Estimated by a model fitted to DFT

Crystal	Theory	Work of separation [J/m²]
M-LiTa₃O₈ (110)/rhombohedral RbLuO₂ (10-14) interface	ML-predicted r2SCAN+rVV10	0.7